A fitted model's guesses for materials that may not exist.

B2Co3 in Pnnm; ML-DFT-PBEsol; spontaneous magnetization: 0.430 T
BaCa3Rh in Pm; ML-DFT-r2SCAN; product of resistivity and electron mean free path along the most favourable axis: 34.6 ×10⁻¹⁶ Ω m²
BLa2S in P63/mmc; ML-r2SCAN+rVV10; RMS Fermi velocity: 3.26 ×10⁵ m/s
ordered Cd0.2Zn0.8Se in I41/a; ML-DFT-HSE06; optical reflectivity at photon energies below E_g: 0.178
Al2ZnCoRe6 in Pm-3n; ML-DFT-r2SCAN; Θ_D from the first moment of the phonon DOS: 364 K
MgAuGa2 in P-3m1; ML-DFT-r2SCAN; maximum plasma energy ħω_p: 7.47 eV
NaO8Se2Y in R-3; ML-r2SCAN shifted to the HSE06 gap; 589 nm refractive index: 1.71
MnO6Sc2Ti in P21/c; ML-r2SCAN+U; volume scaling exponent of the magnetic moment: 0.09